Estimated by a model fitted to DFT

## Be(0001)/B-terminated ZrB2(0001) interface
ML-r2SCAN+rVV10 results
remark: this method has passed no lab check, and failed one on pairs that react
ideal work of separation: 3.97 J m⁻²

## SrTiO3(100)/GaP(110) interface
ML-r2SCAN+rVV10 results
ideal work of separation: 0.8 J m⁻²

## VB2(10-12)/cubic CdS(100) interface
ML-r2SCAN+rVV10 results
remark: this method failed a lab check: work of separation
ideal work of separation: 2.61 J m⁻²

## Ca(111) on C(110) (diamond structure)
ML-r2SCAN+rVV10 results
remark: this method failed its lab check
ideal work of separation: 3.07 J m⁻²

## TaAs2(20-1)/Ba3SnO(111) interface
ML-r2SCAN+rVV10 results
ideal work of separation: 1.95 J m⁻²

## ZrCoBi(110)/CsH(100) interface
ML-r2SCAN+rVV10 results
ideal work of separation: 0.72 J m⁻²

## NiAl(110)/InP(111)B interface
ML-r2SCAN+rVV10 results
remark: this method failed a lab check: work of separation
ideal work of separation: 1.85 J m⁻²

## Ru(0001)/ZrSi(001) interface
ML-r2SCAN+rVV10 results
ideal work of separation: 4.15 J m⁻²

## Ti3SiC2(0001)/CaZn2As2(0001) interface
ML-r2SCAN+rVV10 results
remark: this method failed a lab check: work of separation
ideal work of separation: 2.78 J m⁻²

## MgPd(110)/TiGa3(112) interface
ML-r2SCAN+rVV10 results
ideal work of separation: 2.43 J m⁻²

## Na(110)/MoN(10−10) interface
ML-r2SCAN+rVV10 results
remark: this method has passed no lab check, and failed one on pairs that react
ideal work of separation: 1.36 J m⁻²

## CoSi2(111)/NiSi(001) interface
ML-r2SCAN+rVV10 results
ideal work of separation: 2.93 J m⁻²

## fcc Co(110)/TiN(100) interface
ML-r2SCAN+rVV10 results
ideal work of separation: 2.66 J m⁻²

## Sn(100) on Al2O3(11−20) (corundum structure)
ML-r2SCAN+rVV10 results
remark: this method failed a lab check: a work of adhesion's change between two substrates
ideal work of separation: 0.57 J m⁻²

## Ni(111)/B-terminated W2B(001) interface
ML-r2SCAN+rVV10 results
remark: this method has passed no lab check, and failed one on pairs that react
ideal work of separation: 4.66 J m⁻²

## SrF2(111)/NaH(100) interface
ML-r2SCAN+rVV10 results
ideal work of separation: 0.36 J m⁻²

## I-4 Zr3Te(100) on F-43m GaAs(100)
ML-r2SCAN+rVV10 results
remark: this method failed a lab check: work of separation
ideal work of separation: 3.07 J m⁻²

## Ti3AlC(100)/LaSeF(10-14) interface
ML-r2SCAN+rVV10 results
remark: this method failed a lab check: work of separation
ideal work of separation: 1.69 J m⁻²

## CoAl(110) on CaWO4(112) (scheelite structure)
ML-r2SCAN+rVV10 results
remark: this method failed a lab check: a work of adhesion's change between two substrates
ideal work of separation: 0.78 J m⁻²

## Immm Li2PdO2(001) on F-43m AlP(111)B
ML-r2SCAN+rVV10 results
ideal work of separation: 0.38 J m⁻²

## MnTiO3(01-12)/BiTaO4(010) interface
ML-r2SCAN+rVV10 results
ideal work of separation: 1.2 J m⁻²

## PdTe(0001)/TiSi2(021) [Cmcm] interface
ML-r2SCAN+rVV10 results
ideal work of separation: 2.34 J m⁻²

## P4/mmm TiAlN2(001) [rock salt (100)] on R-3m PtCoO2(0001)
ML-r2SCAN+rVV10 results
ideal work of separation: 4.96 J m⁻²

## Na(100)/hexagonal CdS(10-10) interface
ML-r2SCAN+rVV10 results
remark: this method failed a lab check: work of separation
ideal work of separation: 0.98 J m⁻²